## P21/m ZrS3(001) on Fm-3m Ir(100)
ML-r2SCAN+rVV10 results
remark: this method failed a lab check
work of separation: 2.29 J/m²

## BaMg7 intermetallic (No. 123)
ML-DFT-r2SCAN results
shear modulus: 15.6 GPa

## KRbCu2F7 (I-4)
ML-DFT-HSE06 results
estimated band gap: 1.44 eV

## amorphous Ge25Te26S49
ML-r2SCAN+rVV10 results
remark: a learned potential made the glass
Young's modulus: 16.6 GPa

## Ba2GaAl3S8 (barium gallium aluminum sulfide) (No. 6)
ML-DFT-r2SCAN results
hole mass: 2.40 m_e

## a-Ta60H29B11 (2.156 g/cc)
ML-DFT-r2SCAN results
remark: a learned potential made the glass
static dielectric constant: 17.0

## Tl(HF)2(AsF6) (No. 2), (011) facet, from the bulk band edges
ML-DFT-HSE06 results
ionization energy: 9.42 eV

## Mg2SnGeN4 (No. 31), Dy dopant on a Mg site
ML-DFT-HSE06 results
remark: further charges may be stable; 4f levels left out
transition level above valence band (+1/0): 2.70 eV

## Ti4In2CN(0001) (No. 164)
ML-r2SCAN+rVV10 results
work function: 4.53 eV

## ScNi2Ga/InAlP2 (110) metal-semiconductor junction
ML-r2SCAN with HSE06 band edges results
remark: this method failed a lab check
electron barrier: 0.82 eV

## a-Sb27Ge7S66
ML-DFT-HSE06 results
remark: a learned potential made the glass
estimated gap without tail states: 2.39 eV

## YMgScO4 (Pnma), interstitial P
an ML model of the study of a defect (r2SCAN, against HSE06's band edges) results
remark: further charges may be stable
defect's formation energy in mid-gap, under the growth that favours it: 3.17 eV